Learned estimates of DFT results for materials that may not exist (not first-principles results):

La7YSc24Se48 (Immm) by ML-r²SCAN and r²SCAN+rVV10 -> electronic dielectric constant 8.1
K2WSe4 (P-42m) by ML-DFT-HSE06 -> electronic dielectric constant 4.67
Li2SrTiS4 (I-42m) by ML-DFT-r2SCAN -> electronic contribution to the dielectric constant from r2SCAN 4.97
Ba2GaO3 (Pc) by ML-DFT-r2SCAN -> electronic dielectric constant 4.37
Ge2TeSeS5 (R3) by ML-r²SCAN and r²SCAN+rVV10 -> electronic dielectric constant 7.60
Sc3AlGa12N16 (P21) by ML-DFT-r2SCAN -> electronic contribution to the dielectric constant from r2SCAN 5.58
Li3CaAgTe4F16 (Cmc2_1) by ML-DFT-HSE06 -> electronic dielectric constant 2.51
Be2B9Au3ClO18 (Imm2) by ML-r²SCAN0 -> electronic dielectric constant 3.43
NaNd3GeS7 (P6_3) by ML-DFT-HSE06 -> electronic dielectric constant 6.17
KRb2V3I18 (P3m1) by ML-DFT-r2SCAN -> electronic contribution to the dielectric constant from r2SCAN 7.03
Mo3P2Se7S3 (Pm) by ML-HSE06, on the structure from r²SCAN+rVV10 -> high-frequency dielectric constant (HSE06) 8.4
C16H11BrN2O3 (P-1) by ML-DFT-HSE06 -> electronic dielectric constant 3.15